K0.5Ag0.5TaO3–lanthanum indate heterointerface grown on LaInO3(001) by an ML model of a dielectric-dependent hybrid + spin-orbit coupling (remark: this method failed a lab check) -> hole barrier from K0.5Ag0.5TaO3 into LaInO3 0.17 eV
NaTaO3/CaSnO3 on CaGeO3(001) by an ML model of a dielectric-dependent hybrid + spin-orbit coupling (remark: this method failed a lab check) -> hole barrier from NaTaO3 into CaSnO3 0.33 eV
β-Al0.25In0.5Ga1.25O3–β-AlIn0.25Ga0.75O3 heterointerface grown on β-AlGaO3(−201) by an ML model of a dielectric-dependent hybrid + spin-orbit coupling (remark: this method failed a lab check) -> hole barrier from β-Al0.25In0.5Ga1.25O3 into β-AlIn0.25Ga0.75O3 0.46 eV
β-In0.25Ga1.75O3–β-Al1.5Ga0.5O3 heterointerface grown on β-Al0.5In0.5GaO3(010) by an ML model of a dielectric-dependent hybrid + spin-orbit coupling (remark: this method failed a lab check) -> hole barrier from β-In0.25Ga1.75O3 into β-Al1.5Ga0.5O3 0.11 eV
La0.5Bi0.5Ga0.25Sc0.75O3–SrZr0.25Sn0.75O3 heterointerface grown on LaInO3(001) by an ML model of a dielectric-dependent hybrid + spin-orbit coupling (remark: this method failed a lab check) -> hole barrier from La0.5Bi0.5Ga0.25Sc0.75O3 into SrZr0.25Sn0.75O3 1.15 eV
Ca0.5Pb0.5HfO3/SrHf0.5Ti0.5O3 on KNbO3(001) by an ML model of a dielectric-dependent hybrid + spin-orbit coupling (remark: this method failed a lab check) -> hole barrier from Ca0.5Pb0.5HfO3 into SrHf0.5Ti0.5O3 1.26 eV
β-Al0.5Ga1.5O3–β-Al0.75In0.5Ga0.75O3 heterointerface grown on β-Al1.5In0.25Ga0.25O3(−201) by an ML model of a dielectric-dependent hybrid + spin-orbit coupling (remark: this method failed a lab check) -> hole barrier from β-Al0.5Ga1.5O3 into β-Al0.75In0.5Ga0.75O3 -0.39 eV
K0.5Ag0.5NbO3–La0.5Y0.5InO3 heterointerface grown on Sr0.5Ca0.5HfO3(001) by an ML model of a dielectric-dependent hybrid + spin-orbit coupling (remark: this method failed a lab check) -> hole barrier from K0.5Ag0.5NbO3 into La0.5Y0.5InO3 0.33 eV